Estimates, from a fitted model

Each compound, then its ML-estimated fusion temperature [kelvin]
HgZn = 431
ytterbium trihydride = 997
PdIr = 2052
LaIn2 = 1544
MoRb2Br6 = 815
Y3Gd2NaO8 = 2194
SbTe2 = 820
Al9Fe8Sc26 = 1272
antimony pentabromide = 317
molybdenum tetrafluoride = 663
Tl2SnSb2Se6 = 746
TbNa3Br6 = 854
BeNb11 = 2219
Mn2RbCl5 = 846
B2Rh = 1771
Ce26Re8In9 = 1242
Mg2MoO5 [C2/m] = 1505
CoHf2 = 1540
NaGeH2 = 503
Cr2MnTe4 = 1203
SnAl2Sr2O7 = 2009
Ge6Cl4Pt2 [P21/c] = 729
Co2Na3F9 = 898
GaInMnS4 = 1355
KNa4F5 = 1156
Sn2Pr [No. 194] = 1421
Ca11P10 = 1705
Al2O2.82C0.18 [No. 167] = 2032
Ca3SrF8 = 1548
Ni3Ba2Te2 = 1335
Sb2MgGa8 = 535
gold(I) fluoride = 577